Estimates from a network trained on simulations for possibly hypothetical materials

Crystal	Space group	Theory	Electronic dielectric constant
SnKF3	P213, #198	ML-r2SCAN	2.6
Y2PtSe4	P42/mnm	ML-HSE06	8
ordered CsAl0.5Ga0.5V2S7	P21/c, #14	ML-HSE06	4.8
W3KO6F	R-3, #148	ML-HSE06	5.1
ordered Ba0.6Sr0.4AgF5	I4/mmm, #139	ML-HSE06	2.4
Mo3V4Al3P2O18	R3, #146	ML-HSE06	4.6
PtAg2SeS2	Cc, #9	ML-HSE06	12
ZrCaSiO5	C2/c, #15	ML-r2SCAN	3.4